{"formula": "InGaAg4B2S8", "sg": "P21/c", "xc": "ML-HSE06 with spin-orbit coupling", "estimated band gap [eV]": 2.4}
{"formula": "Mg4Al6O13", "sg": "P31c", "xc": "ML-evGW0", "estimated band gap [eV]": 7.8}
{"formula": "AgMg2AlS4", "sg": "I-42m", "xc": "ML-HSE06", "estimated band gap [eV]": 3.6}
{"formula": "TbScNb2O8", "sg": "Cm", "xc": "ML-DD-r2SCANH with spin-orbit coupling", "remark": "4f levels left out", "estimated band gap [eV]": 5.6}
{"formula": "MgCd2Zn2S5", "sg": "I-4m2", "xc": "ML-HSE06", "estimated band gap [eV]": 2.9}
{"formula": "FrRbMg2F6", "sg": "Cmcm", "xc": "ML-HSE06", "estimated band gap [eV]": 8.5}
{"formula": "Ga5SbP4", "sg": "I-4", "xc": "ML-HSE06", "estimated band gap [eV]": 1.9}
{"formula": "Rb3ScV2O8", "sg": "P-3m1", "xc": "ML-HSE06", "estimated band gap [eV]": 4.7}
{"formula": "CaZr3Sn5Te12", "sg": "P-4m2", "xc": "ML-HSE06", "estimated band gap [eV]": 0.3}
{"formula": "LiBe2AlS4", "sg": "Pna21", "xc": "ML-G0W0 with spin-orbit coupling", "estimated band gap [eV]": 5.7}
{"formula": "Mg3Bi2Te6", "sg": "R-3m", "xc": "ML-HSE06", "estimated band gap [eV]": 1.0}
{"formula": "Cs4P2S9", "sg": "C2/c", "xc": "ML-HSE06", "estimated band gap [eV]": 3.4}
{"formula": "Pu10Sn3O26", "sg": "P2/c", "xc": "ML-HSE06", "estimated band gap [eV]": 2.4}
{"formula": "K2HfTe3", "sg": "P2", "xc": "ML-HSE06", "estimated band gap [eV]": 1.4}
{"formula": "Tl3Pu2SbS6", "sg": "P-421m", "xc": "ML-HSE06", "estimated band gap [eV]": 1.7}
{"formula": "Cs3ScSb3AsSe4", "sg": "Cmmm", "xc": "ML-HSE06", "estimated band gap [eV]": 0.8}
{"formula": "AgReH2Br8", "sg": "C2/m", "xc": "ML-HSE06", "estimated band gap [eV]": 0.1}
{"formula": "Na4PbCl6", "sg": "Cmcm", "xc": "ML-HSE06", "estimated band gap [eV]": 5.1}
{"formula": "Gd3Mg2Zn3Ga3P2O19", "sg": "P21", "xc": "ML-evGW0", "estimated band gap [eV]": 6.1}
{"formula": "HfZr2ScPb2", "sg": "I4/mcm", "xc": "ML-HSE06", "estimated band gap [eV]": 0.0}
{"formula": "Mg2Ag2IrO5", "sg": "Pmm2", "xc": "ML-HSE06", "estimated band gap [eV]": 0.4}
{"formula": "Mg3AlSb2P", "sg": "C2221", "xc": "ML-evGW0", "estimated band gap [eV]": 1.8}
{"formula": "CsZn2SnP3", "sg": "Ama2", "xc": "ML-HSE06", "estimated band gap [eV]": 0.7}
{"formula": "NaLaOTe", "sg": "P4/nmm", "xc": "ML-HSE06", "estimated band gap [eV]": 3.0}
{"formula": "Sc6CoCu5", "sg": "I4/mmm", "xc": "ML-HSE06", "estimated band gap [eV]": 0.0}
{"formula": "LiYBe2H8", "sg": "P1", "xc": "ML-HSE06", "estimated band gap [eV]": 4.6}
{"formula": "Ca3UP4", "sg": "P2/c", "xc": "ML-HSE06", "estimated band gap [eV]": 1.4}
{"formula": "CaSiN2", "sg": "P21/m", "xc": "ML-HSE06", "estimated band gap [eV]": 4.4}
{"formula": "MgSiBi6CO14", "sg": "P-1", "xc": "ML-HSE06", "estimated band gap [eV]": 3.7}
{"formula": "K2PbTeO6", "sg": "P-4", "xc": "ML-G0W0 with spin-orbit coupling", "estimated band gap [eV]": 2.9}
{"formula": "MgZnB4Te8", "sg": "I-4", "xc": "ML-HSE06+D3", "estimated band gap [eV]": 2.0}
{"formula": "Sc17Ir6MoO36", "sg": "P1", "xc": "ML-HSE06 with spin-orbit coupling", "estimated band gap [eV]": 2.3}